ML estimates for known or invented materials

[ML-hybrid DFT (HSE06)] orthorhombic ordered In0.5Ga0.5N [Pmc21], substitutional Sn on the In site (SnIn) (remark: further charges may be stable): trap level E_t − E_v (0/1+) = 1.56 eV
[ML-DFT (r2SCAN)] Ag4InF8 [R-3m]: unscreened plasma frequency = 0.75 eV